# Neural-network predictions for possibly hypothetical materials

Li2MnVO5 (space group P4/nmm) | ML-r²SCAN+U | E_f -2.32 eV per atom
TiNi3 on InP(001) | ML-r²SCAN with HSE06 band edges (remark: this method failed a lab check) | Schottky barrier height for electrons 0.37 eV
amorphous S50Ge21Se29 | ML-r2SCAN (remark: a learned potential made the glass) | ε(0) 6.02
amorphous Hf0.68Sr0.19Te0.13O0.557N0.835 | ML-r2SCAN (remark: a learned potential made the glass) | ε(0) 21.5
FeLa4Si5O18 (101) (space group Pm) | ML-r²SCAN+U+rVV10 | ionization energy 6.57 eV
film of rhombohedral molybdenum disulfide (0001) on monoclinic tantalum oxynitride (100) | ML-r²SCAN+rVV10 with HSE06 band edges | valence band offset Ev(MoS2) − Ev(TaON) 1.94 eV
Cu3AsS4 (space group I-42m), neutral Cu vacancy, Cu-rich | ML-r2SCAN | ΔEf 0.53 eV
SrGeSeO6 (0001) (space group P312) | ML-r²SCAN+rVV10 | γ_surf 1.15 J m⁻²
amorphous 72.8ZrO2–15.6Ga2O3–11.6SiO2 (mol%) | ML-r2SCAN (remark: a learned potential made the glass) | ε(0) 17.8
AuIn2/cadmium selenide (000-1) metal-semiconductor junction | ML-r²SCAN with HSE06 band edges (remark: this method failed a lab check) | Schottky barrier height for electrons 0.05 eV
film of rhombohedral antimony telluride (0001) on cubic cesium tellurium chloride (111) | ML-r²SCAN+rVV10 with HSE06 band edges | valence band offset Ev(Sb2Te3) − Ev(Cs2TeCl6) 1.96 eV
Ag2Li6K4H4SeS3 (space group P-1) | ML-r²SCAN+rVV10 | incompressibility 27.7 GPa
amorphous Sn0.8Hf0.2O1.22N0.52 on 4H-SiC | ML-r²SCAN with hybrid band edges (remark: a learned potential made the glass; this method failed a lab check) | conduction band offset Ec(Sn0.8Hf0.2O1.22N0.52) − Ec(4H-SiC) -1.41 eV
wurtz-kesterite Ag2ZnSiS4 (010) contacted by cubic niobium monoxide (100) | ML-r²SCAN+rVV10 with HSE06 band edges (remark: this method failed a lab check) | Schottky barrier height for electrons 1.11 eV
CdHg2ZnS4 (102) (space group I-42m), from the bulk band edges | ML-r²SCAN+rVV10 | ionization energy 6.05 eV
Hf4NS5 (space group C2/m), (20-1) surface | ML-r2SCAN | workfunction 4.42 eV